Learned estimates of DFT results for materials that may not exist (not calculations).

Crystal	Theory	Remark	Work of separation [J/m^2]
silver (001)/strontium molybdate (001)	ML-r2SCAN+rVV10	this method failed a lab check	0.52
Pd(111) on Nb-ended NbB2(0001) (aluminium diboride structure)	ML-r2SCAN+rVV10	this method failed a lab check	5.49